BaScO2F [P4/mmm, #123] by ML-r2SCAN meta-GGA -> bulk modulus 131 GPa
Ti2FeNiGeO [Pmn21, #31] by ML-r2SCAN+rVV10 -> bulk modulus 184 GPa
C4Sn11AlTe16 [I4/mmm, #139] by ML-r2SCAN+rVV10 -> bulk modulus 43.7 GPa
ZnMnTeSe [R3m] by ML-r2SCAN+rVV10 -> bulk modulus 52 GPa
AlSeF [Pnnm, #58] by ML-r2SCAN+rVV10 -> bulk modulus 41.9 GPa
N2OSe2 [P-1, #2] by ML-r2SCAN+D4 -> bulk modulus 10.3 GPa
Mg5Zn4Pt intermetallic [P4/mmm, #123] by ML-r2SCAN meta-GGA -> bulk modulus 67 GPa
La4CuIn [P21/m] by ML-r2SCAN meta-GGA -> bulk modulus 37.8 GPa
CuGa5Se4S4 [P-42m] by ML-r2SCAN+rVV10 -> bulk modulus 51.7 GPa
yttrium titanium nitride Y3TiN4 [Cmmm, #65] by ML-DFT-LDA -> bulk modulus 210 GPa
sodium erbium selenide NaErSe2 [R-3m, #166] by ML-r2SCAN meta-GGA -> bulk modulus 43.4 GPa
SbAs3Te6 [R3m] by ML-r2SCAN+rVV10 -> bulk modulus 33.0 GPa
Ba2Sr3Al2RhO7 [P63/mmc] by ML-r2SCAN meta-GGA -> bulk modulus 97 GPa
Na4UO5 [I4/m] by ML-r2SCAN meta-GGA -> bulk modulus 67 GPa
YTi3Pd12 intermetallic [Im-3m, #229] by ML-r2SCAN meta-GGA -> bulk modulus 180 GPa
strontium chromium selenide Sr3Cr2Se6 [R-3c, #167] by ML-r2SCAN meta-GGA -> bulk modulus 51.3 GPa
DyMn5Cu5IrO18 [Cmcm, #63] by ML-r2SCAN meta-GGA -> bulk modulus 209 GPa
Ca3Pt4Al7 intermetallic [C2/m, #12] by ML-r2SCAN meta-GGA -> bulk modulus 99 GPa
tin silicide Sn2Si [P-3, #147] by ML-r2SCAN meta-GGA -> bulk modulus 50.8 GPa
Rb10Sn3Pb2Se5S10 [C2/m] by ML-r2SCAN+rVV10 -> bulk modulus 18.6 GPa
MnFe4Pt2Rh2 intermetallic [Pca21, #29] by ML-r2SCAN meta-GGA -> bulk modulus 191 GPa
magnesium gallium sulfide MgGa2S4 [P-42m, #111] by ML-r2SCAN+rVV10 -> bulk modulus 52 GPa
CsAg2 [P6/mmm] by ML-r2SCAN+rVV10 -> bulk modulus 23.5 GPa
Au2Mg3(SO4)3(OH)2·4H2O [Cmc21, #36] by ML-r2SCAN meta-GGA -> bulk modulus 47.2 GPa
CsCrSi2O6 [C2/c] by ML-r2SCAN+U -> bulk modulus 116 GPa
Y3Ag2Zn9 [Immm] by ML-r2SCAN+rVV10 -> bulk modulus 89 GPa
La2HoSmS4 [P2/m] by ML-r2SCAN meta-GGA -> bulk modulus 91 GPa
CaIn4Co2Si2Ag [R3c, #161] by ML-r2SCAN meta-GGA -> bulk modulus 82 GPa
CrFeCoSn intermetallic [F-43m, #216] by ML-r2SCAN meta-GGA -> bulk modulus 136 GPa
PIrSe3 [R3m, #160] by ML-r2SCAN+D4 -> bulk modulus 42.3 GPa
barium gold phosphide BaAuP [P63/mmc, #194] by ML-r2SCAN meta-GGA -> bulk modulus 66 GPa
Sc4SiS2 [C2/m, #12] by ML-DFT (PBEsol) -> bulk modulus 86 GPa